Machine-learning estimates, not calculations

{"compound": "Fm-3m PbSe(100) with a Pnma BaCeO3(001) overlayer", "method": "ML-estimated r2SCAN+rVV10", "interfacial work of separation [J/m²]": 0.7}
{"compound": "Fm-3m SrTe(100) with an I4/mmm NbGa3(112) overlayer", "method": "ML-estimated r2SCAN+rVV10", "remark": "this method failed a lab check: work of separation", "interfacial work of separation [J/m²]": 0.84}
{"compound": "Pnma Co2Si(100) with a P4/mmm TaRu(110) overlayer", "method": "ML-estimated r2SCAN+rVV10", "interfacial work of separation [J/m²]": 5.21}
{"compound": "P4/mbm YB4(100) on P-3m1 PtTe2(0001)", "method": "ML-estimated r2SCAN+rVV10", "interfacial work of separation [J/m²]": 1.5}
{"compound": "P4/nmm Ba2OTe(001) with an I4/mmm HfH2(112) overlayer", "method": "ML-estimated r2SCAN+rVV10", "remark": "this method failed a lab check: work of separation", "interfacial work of separation [J/m²]": 0.89}
{"compound": "Pm-3m VTc(100) with a Pm-3m MgPd(111) overlayer", "method": "ML-estimated r2SCAN+rVV10", "interfacial work of separation [J/m²]": 3.74}
{"compound": "I4/mmm In(001) with an I4/mcm Mo5Ge3(100) overlayer", "method": "ML-estimated r2SCAN+rVV10", "interfacial work of separation [J/m²]": 1.82}
{"compound": "C2/m Al2O3(100) with a Fm-3m Pb(100) overlayer", "method": "ML-estimated r2SCAN+rVV10", "remark": "this method failed a lab check: work of separation", "interfacial work of separation [J/m²]": 0.37}
{"compound": "Ni(111) deposited on BeAl2O4(101)", "method": "ML-estimated r2SCAN+rVV10", "remark": "this method failed a lab check: a work of adhesion's change between two substrates", "interfacial work of separation [J/m²]": 1.43}
{"compound": "P6_3/m Nb3Se4(10-10) with a Pm-3m FeRh(110) overlayer", "method": "ML-estimated r2SCAN+rVV10", "interfacial work of separation [J/m²]": 1.84}
{"compound": "F-43m NiMnSb(110) on I-43d Bi4Si3O12(110)", "method": "ML-estimated r2SCAN+rVV10", "remark": "this method failed a lab check: work of separation", "interfacial work of separation [J/m²]": 1.09}
{"compound": "R3c ZnSnO3(11-20) with a P4/mmm TaRu(101) overlayer", "method": "ML-estimated r2SCAN+rVV10", "remark": "this method failed a lab check: work of separation", "interfacial work of separation [J/m²]": 3.75}
{"compound": "Pnma Fe3C(010) on F-43m AlAs(110)", "method": "ML-estimated r2SCAN+rVV10", "remark": "this method failed a lab check: work of separation", "interfacial work of separation [J/m²]": 2.16}
{"compound": "P63/mmc AlTi4N3(0001) on Fd-3m LuRh2(111)", "method": "ML-estimated r2SCAN+rVV10", "interfacial work of separation [J/m²]": 5.51}
{"compound": "Fm-3m LuS(100) on P-3m1 AgScSe2(10-14)", "method": "ML-estimated r2SCAN+rVV10", "remark": "this method failed a lab check: work of separation", "interfacial work of separation [J/m²]": 1.35}
{"compound": "Fm-3m AgCl(100) with a Pm-3m Pd3Sn(100) overlayer", "method": "ML-estimated r2SCAN+rVV10", "remark": "this method failed a lab check: work of separation", "interfacial work of separation [J/m²]": 1.53}